Surrogate-model predictions

We ran ML-predicted DFT-HSE06 on a La–Zn defect pair (La$_{\mathrm{Ga}}$–Zn$_{\mathrm{Ga}}$) in CuAu-type In$_{0.5}$Ga$_{0.5}$As (an ordered alloy) and found that its binding energy (positive if they attract) (Fermi level at the valence band's top) is 0.11 eV. We ran surrogate DFT-HSE06 on vanadium diffusing interstitially in WS$_2$ (space group P6$_3$/mmc) (bulk 2H, neutral charge state) and found that its migration barrier is 1.36 eV. We ran ML-predicted DFT-HSE06 on a Ti–Ga defect pair (Ti$_{\mathrm{Ga}}$–Ga$_{\mathrm{i}}$) in monoclinic Ga$_2$O$_3$ (remark: shallow levels aren't counted) and found that its transition level below conduction band (+3/+1) is 0.55 eV. When Mo migration by the interstitial mechanism in In2O3 (space group Ia-3) (bixbyite, charge +2) is calculated with ML-estimated DFT-r2SCAN, the migration barrier is 1.6 eV. We ran ML-DFT-HSE06 on Se on O's site next to interstitial N in cubic Y2O3 (space group Ia-3) and found that its binding energy (positive if they attract) (Fermi level at mid-gap) is 0.29 eV. We ran estimated DFT-HSE06 on an Ag–F defect pair (Ag$_{\mathrm{Sc}}$–F$_{\mathrm{O}}$) in cubic Sc$_2$O$_3$ (space group Ia$\bar{3}$) (remark: shallow levels aren't counted) and found that its transition level above valence band (+2/+1) is 0.26 eV. When a defect pair of an As-for-N substitution and an interstitial vanadium atom in GaN is calculated with ML-predicted DFT-HSE06, the binding energy (positive if they attract) (between neutral defects) is 0.45 eV. We ran estimated DFT-r2SCAN on As diffusing interstitially in LaAlO$_3$ (space group R$\bar{3}$c) (rhombohedral, 1+ charge state) and found that its migration barrier is 1.43 eV. We ran ML-predicted DFT-HSE06 on interstitial Co next to interstitial N in α-Al2O3 (space group R-3c) and found that its binding energy (positive if they attract) (Co_i(+2) + N_i(0) → Co_i–N_i(+2)) is 0.91 eV. We ran ML-DFT-HSE06 on a Hf–Li defect pair (Hf$_{\mathrm{Ga}}$–Li$_{\mathrm{i}}$) in GaP and found that its binding energy (positive if they attract) (Hf_Ga(+1) + Li_i(+1) → Hf_Ga–Li_i(+2)) is -0.3 eV. When P diffusing interstitially in SiC (space group F$\bar{4}$3m) (3C, 3+ charge state) is calculated with ML-estimated DFT-HSE06, the migration barrier is 2.45 eV. We ran estimated DFT-HSE06 on a Br–vacancy defect pair (Br$_{\mathrm{O}}$–V$_{\mathrm{O}}$) in ordered Hf$_{0.5}$Zr$_{0.5}$O$_2$ (space group Pc) (an ordered alloy) (remark: shallow levels aren't counted) and found that its transition level above valence band (+2/+1) is 3.83 eV. We ran ML-DFT-HSE06 on a Ge–Be defect pair (Ge$_{\mathrm{C}}$–Be$_{\mathrm{i}}$) in C (space group Fd$\bar{3}$m) (remark: shallow levels aren't counted) and found that its transition level above valence band (+1/0) is 3.26 eV. When interstitial Li next to interstitial Li in diamond cubic Si (space group Fd-3m) is calculated with estimated DFT-HSE06 (remark: shallow levels aren't counted), the transition level above valence band (+2/0) is 0.96 eV. When a Mn–F defect pair (Mn$_{\mathrm{Zr}}$–F$_{\mathrm{i}}$) in baddeleyite (ZrO$_2$) is calculated with ML-DFT-HSE06 (remark: shallow levels aren't counted), the transition level above valence band (+1/0) is 0.87 eV. When a Li–N defect pair (Li$_{\mathrm{Hf}}$–N$_{\mathrm{i}}$) in m-HfO$_2$ is calculated with ML-predicted DFT-HSE06, the binding energy (positive if they attract) (Li_Hf(-3) + N_i(+2) → Li_Hf–N_i(-1)) is 3.16 eV.